K3P (10-11) (P63/mmc), from the bulk band edges; ML-r2SCAN; ionization potential: 1.96 eV
amorphous Hf56C44 oxide; ML-r2SCAN+rVV10 (remark: a learned potential made the glass); formation energy: -3.10 eV/atom
AuSbSO2F6 (P21/c); ML-r2SCAN, quasi-harmonic to first order; mean linear thermal expansion at 300 K by r2SCAN: 26.3 10⁻⁶/K
amorphous Mg43Al26Ti20Hf11 oxide; ML-r2SCAN with HSE06's shift (remark: a learned potential made the glass; this method failed a lab check); predicted Tauc gap: 4.59 eV
Rh(111)–ML ZrS2 interface; ML-r2SCAN+rVV10; unrelaxed work of separation: 1.92 J/m²
a-SnTaOx (Sn:Ta = 52:48); ML-r2SCAN+rVV10 (remark: a learned potential made the glass); Young's modulus: 109 GPa
HfZr6Mn15Al3Si (R3m); ML-r2SCAN; shear modulus: 78 GPa
a-Ti–Si (44 at.% Ti and 56 at.% Si, 2.770 g/cm3); ML-r2SCAN+rVV10 (remark: a learned potential made the glass); Young's modulus: 173 GPa
Al2Ga3Sn4Te12Au3 (110) (I-42m); ML-r2SCAN+rVV10; surface energy: 0.38 J/m²
InGe3Te (P3m1); ML-r2SCAN+rVV10; predicted band gap: 0.00 eV
Ti3N4 (Pnma); ML-HSE06; predicted band gap: 1.39 eV
PbMgF6 (0001) (R-3); ML-r2SCAN; surface energy: 0.64 J/m²
Mn8Te2O10F11 (P21); ML-r2SCAN+U+rVV10; predicted band gap: 1.27 eV
SrCuPt2O6 (Cmmm); ML-HSE06; formation energy: -1.08 eV per atom
LiNiRh2 (021) (Cmmm); an ML model of the study of adsorption in HSE06 (starting from r2SCAN's structures); adsorption energy of COOH by HSE06: -1.89 eV
In0.1875Ga0.8125Sb/In0.5Al0.5As heterojunction, coherently strained to (001)-oriented Al0.0625Ga0.9375Sb; ML-HSE06+SOC (remark: this method failed a lab check); hole barrier from the first layer into the second: 0.76 eV
ordered AlTe0.75S0.25 (P63mc); ML-r2SCAN; electronic permittivity by r2SCAN: 6.58
MnOsGe (C2/m); ML-r2SCAN; formation energy: -0.06 eV per atom
K3Cd2ZnF9 (P-3m1); ML-HSE06; predicted band gap: 5.46 eV
CaMg3SiN4 (I41/a), Al on Mg's site; ML-HSE06 (remark: further charges may be stable); transition level above valence band (0/-1): 3.71 eV
Ca2Al5Cu3PtAu6 (010) (Cmmm); ML-r2SCAN; adsorption energy of CH3 by r2SCAN: 0.49 eV
GeZnPt6 (P4/mmm); ML-r2SCAN; resistivity at 300 K: 28.4 μΩ cm
HfO2 covered by crystalline Ti3Mo; ML-r2SCAN (remark: a learned potential made the glass); unrelaxed work of separation: 4.04 J/m²
Ti2Zn5InAu4 (P21/m); ML-r2SCAN; plasma frequency: 3.14 eV